| formula | space group | system | theory | remark | donor level (+/0) above E_v [eV] |
|---|---|---|---|---|---|
| Ba₅SrO₆ | C2/m, No. 12 | lanthanum substituting for strontium (La_Sr) | ML-HSE06 | further charges may be stable | 3.50 |
| RbUO3Br | P21/m | Mg on Rb's site | ML-DD-RSH-CAM | further charges may be stable | 2.94 |
| MgTi₂O₂(VO₄)₂ | P2₁/c, No. 14 | native oxygen interstitial (Oᵢ) | ML-r2SCAN with HSE06 band edges | further charges may be stable | 1.79 |
| Sc2S3 | P-1 | Hf on Sc's site | ML-r2SCAN with HSE06 band edges | further charges may be stable | 2.22 |
| Ag2W2O7 | P-1 | Cl on O's site | ML-HSE06 | further charges may be stable | 2.09 |
| NbS3 | P-1 | Au on S's site | ML-DD-RSH-CAM | further charges may be stable | 0.42 |
| InSb | P63mc | Cr on In's site | ML-DD-RSH-CAM | further charges may be stable | 0.01 |
| LaTb₇Nd₄O₂₀ | P222, No. 16 | terbium monovacancy (V_Tb) | ML-HSE06 | further charges may be stable; 4f levels left out | 1.06 |
| CaGaAl₃ON₄ | R3m, No. 160 | potassium substituting for nitrogen (K_N) | ML-DD-RSH-CAM | further charges may be stable | 3.11 |
| TlTaS₃ | Pnma, No. 62 | hydrogen interstitial (Hᵢ) | ML-r2SCAN with HSE06 band edges | further charges may be stable | 1.10 |
| Cs2ZnF4 | Pnma | interstitial Zn | ML-DD-RSH-CAM | further charges may be stable | 7.58 |
| Hf₃SnO₈ | P2, No. 3 | niobium substituting for hafnium (Nb_Hf) | ML-HSE06 | further charges may be stable | 4.00 |
| Cu3PbO4 | Cmmm | interstitial Cu | ML-r2SCAN with HSE06 band edges | further charges may be stable | 1.61 |
| Li₂ZnIn₂S₅ | Cm, No. 8 | hydrogen interstitial (Hᵢ) | ML-r2SCAN with HSE06 band edges | further charges may be stable | 2.22 |
| chalcopyrite-type BeSiP₂ | - | tellurium substituting for phosphorus (Te_P) | ML-r2SCAN with HSE06 band edges | further charges may be stable | 1.77 |
| Cu₂MnSiTeSe₃ | Cm, No. 8 | chromium substituting for copper (Cr_Cu) | ML-DD-RSH-CAM | further charges may be stable | 1.15 |
| TiZn₆Sn₂O₁₂ | Imm2, No. 44 | nitrogen substituting for oxygen (N_O) | ML-r2SCAN with HSE06 band edges | further charges may be stable | 0.61 |
| CaSi(BO₃)₂ | R3̄, No. 148 | nitrogen substituting for oxygen (N_O) | ML-DD-RSH-CAM | further charges may be stable | 2.89 |
| ZrSi₂N₄ | P3̄m1, No. 164 | zirconium-on-nitrogen antisite defect (Zr_N) | ML-r2SCAN with HSE06 band edges | further charges may be stable | 2.23 |
| Li₅TaO₅ | C2/m, No. 12 | tungsten substituting for tantalum (W_Ta) | ML-DD-RSH-CAM | further charges may be stable | 4.41 |
| Ag₂V₄O₁₁ | C2/m, No. 12 | hydrogen interstitial (Hᵢ) | ML-r2SCAN with HSE06 band edges | further charges may be stable | 1.88 |
| Ag₂Ga₂TeS₃ | C2, No. 5 | gallium monovacancy (V_Ga) | ML-r2SCAN with HSE06 band edges | further charges may be stable | 0.58 |
| CsTaB₂O₆ | Pmn2₁, No. 31 | tungsten substituting for tantalum (W_Ta) | ML-r2SCAN with HSE06 band edges | further charges may be stable | 3.86 |
| Ba3CaPdO6 | R-3c | interstitial O | ML-HSE06 | further charges may be stable | 0.43 |
| RhSbP | P2₁/c, No. 14 | selenium substituting for phosphorus (Se_P) | ML-r2SCAN with HSE06 band edges | further charges may be stable | 0.66 |
| H₃₆C₃₈N₃ | P3₂, No. 145 | silicon substituting for nitrogen (Si_N) | ML-DD-RSH-CAM | further charges may be stable | 1.52 |
| CuScO₂ | P6₃/mmc, No. 194 | hydrogen interstitial (Hᵢ) | ML-r2SCAN with HSE06 band edges | further charges may be stable | 1.35 |
| double perovskite Ba₂MgTeO₆ | - | dysprosium substituting for barium (Dy_Ba) | ML-HSE06 | further charges may be stable; 4f levels left out | 3.69 |
| FeSi₄ | C222₁, No. 20 | niobium substituting for silicon (Nb_Si) | ML-HSE06 | further charges may be stable | 0.71 |
| chalcopyrite MgGeAs₂ | - | arsenic monovacancy (V_As) | ML-HSE06 | further charges may be stable | 0.33 |
| Ca3SnO | Pm-3m | Pr on Ca's site | ML-HSE06 | further charges may be stable; 4f levels left out | 0.29 |
| PdS | P4₂/m, No. 84 | fluorine substituting for sulfur (F_S) | ML-r2SCAN with HSE06 band edges | further charges may be stable | 0.80 |